Machine-learning estimates, not calculations

P63/mmc Ru(10-10) on Pnma Cr3C2(101) was studied in ML-estimated r²SCAN+rVV10, where its work of separation per unit area equals 5.5 J m-2.
Within ML-estimated r²SCAN+rVV10, Ga(010) on KMgF3(110) (cubic perovskite structure) (remark: this method failed a lab check: a work of adhesion's change between two substrates) is found to have an interface separation energy of 0.3 J m-2.
Within ML-estimated r²SCAN+rVV10, P63/mmc Re(10-10) on I4/m Nb21S8(110) is found to have a work of separation per unit area of 4.6 J m-2.
C2/m Nb2Se(001) on Fd-3m Ge(111) was studied in ML-estimated r²SCAN+rVV10 (remark: this method failed a lab check: work of separation), where its work of separation per unit area equals 1.2 J m-2.
Within ML-estimated r²SCAN+rVV10, hexagonal NbN (10-10) deposited on AlSb (100) (remark: this method failed a lab check: work of separation) is found to have a work of separation per unit area of 1 J m-2.
LaGa2 (10-12) deposited on MoGe2 (001) was studied in ML-estimated r²SCAN+rVV10, where its work of separation per unit area equals 2.5 J m-2.
P63/mmc AgCoO2(0001) on R-3 CaPdF6(01-12) was studied in ML-estimated r²SCAN+rVV10, where its work of separation per unit area equals 1.4 J m-2.
BaNbO3 (100) deposited on BaNb4O6 (001) was studied in ML-estimated r²SCAN+rVV10, where its work of separation per unit area equals 3 J m-2.
Within ML-estimated r²SCAN+rVV10, NiSi2 (111) deposited on Nb3Te (111) is found to have a work of separation per unit area of 3.5 J m-2.
I4/mcm Co2B(110) on P42/ncm AuBr(001) was studied in ML-estimated r²SCAN+rVV10 (remark: this method failed a lab check: work of separation), where its work of separation per unit area equals 1 J m-2.
Within ML-estimated r²SCAN+rVV10, TiRu (100) deposited on SnS2 (0001) (remark: this method failed a lab check: work of separation) is found to have a work of separation per unit area of 4.1 J m-2.
Na4OI2 (001) deposited on SrHCl (001) was studied in ML-estimated r²SCAN+rVV10, where its work of separation per unit area equals 0.2 J m-2.
Within ML-estimated r²SCAN+rVV10, R-3m PtCoO2(01-12) on P42/ncm AuBr(001) (remark: this method failed a lab check: work of separation) is found to have a work of separation per unit area of 0.4 J m-2.
Within ML-estimated r²SCAN+rVV10, NbIr (101) deposited on Ta5Si3 (101) is found to have a work of separation per unit area of 4.8 J m-2.
Nb2GaC (0001) deposited on MoN (11-20) was studied in ML-estimated r²SCAN+rVV10, where its work of separation per unit area equals 4.4 J m-2.
Ho (0001) deposited on hexagonal GaN (10-10) was studied in ML-estimated r²SCAN+rVV10 (remark: this method failed a lab check: work of separation), where its work of separation per unit area equals 3.1 J m-2.
Within ML-estimated r²SCAN+rVV10, P63/mmc ScTe(10-10) on R-3m RbHoSe2(11-20) (remark: this method failed a lab check: work of separation) is found to have a work of separation per unit area of 0.5 J m-2.
Within ML-estimated r²SCAN+rVV10, Im-3m Nb(100) on P4/mmm FePt(001) is found to have a work of separation per unit area of 4.9 J m-2.
P4/nmm TaMoN(001) on I-42m Cu2CdGeTe4(001) was studied in ML-estimated r²SCAN+rVV10 (remark: this method failed a lab check: work of separation), where its work of separation per unit area equals 1.1 J m-2.
CuAl2 (211) deposited on FeRh (110) was studied in ML-estimated r²SCAN+rVV10, where its work of separation per unit area equals 3.5 J m-2.
Within ML-estimated r²SCAN+rVV10, Ca3SnO (110) deposited on SrTiO3 (110) is found to have a work of separation per unit area of 1 J m-2.
Within ML-estimated r²SCAN+rVV10, Rh (111) deposited on Gd2BiO2 (101) is found to have a work of separation per unit area of 2.3 J m-2.
Within ML-estimated r²SCAN+rVV10, ScRh3 (110) deposited on WN (10-12) is found to have a work of separation per unit area of 4.9 J m-2.
ScNi2 (100) deposited on DyCl3 (021) was studied in ML-estimated r²SCAN+rVV10 (remark: this method failed a lab check: work of separation), where its work of separation per unit area equals 1.2 J m-2.